Estimates for ideal, clean interfaces

When Ta3B2(100) covered by NiSi(011) is calculated with ML-r2SCAN+rVV10, the interfacial work of separation is 5.2 J m⁻². When Ti3Al(10-10) covered by MoSi2(110) is calculated with ML-r2SCAN+rVV10, the interfacial work of separation is 4.2 J m⁻². We ran ML-r2SCAN+rVV10 on BaPbO3(001) covered by Na2Se(110) and found that its interfacial work of separation is 1 J m⁻². We ran ML-r2SCAN+rVV10 on TaB(001) covered by Nb3B4(001) and found that its interfacial work of separation is 5 J m⁻². When GaSb(110) covered by hexagonal C(0001) is calculated with ML-r2SCAN+rVV10 (remark: this method failed a lab check: work of separation), the interfacial work of separation is 0.2 J m⁻². We ran ML-r2SCAN+rVV10 on SiO2(100) [I-42d] covered by RhSi(100) (remark: this method failed a lab check: work of separation) and found that its interfacial work of separation is 2 J m⁻². We ran ML-r2SCAN+rVV10 on Cr3C2(001) covered by Mg(10-10) and found that its interfacial work of separation is 2.8 J m⁻². When Pm-3m NdCd(111) on P42/n Ag4SiO4(110) is calculated with ML-r2SCAN+rVV10 (remark: this method failed a lab check: work of separation), the interfacial work of separation is 3.2 J m⁻².